Machine-learning estimates, not calculations

| Compound | Symmetry | System | Functional | Binding energy (positive if they attract) (As_Hf(-1) + C_i(0) → As_Hf–C_i(-1)) [eV] |
|---|---|---|---|---|
| HfO2 | Pca21 | As substituting for Hf and interstitial C on neighbouring sites | ML-HSE06 | 1.98 |